compound, symmetry, case, functional, specific-heat-weighted anharmonic phonon linewidth in percent of frequency
Cu3Li4SiO8, No. 11, temp. 300 K, ML-r2SCAN+U, 3.51
MgSeSiO6, No. 102, temp. 300 K, ML-r²SCAN, 0.82